Machine-learning estimates for real and hypothetical materials (not simulated directly).

According to ML-DFT-r2SCAN, one indium and one praseodymium atom with their lattice sites swapped in trigonal GaInIr2Pr2 (space group P3m1) (charge: 0) has a ΔE for site exchange of a nearby atom pair of 1.30 eV.

At the ML-DFT-r2SCAN level, Ba and Na on each other's sites in Na2Ba2UO2Se4 (space group P-1) (charge: 0) shows a ΔE for site exchange of a nearby atom pair of 0.80 eV.